Estimated by a model fitted to DFT

Task: estimate the ML-predicted r2SCAN result for interstitial nitrogen diffusion in Ga2O3 [C2/m] (β-phase, charge -3).
Answer: activation energy for migration 1.41 eV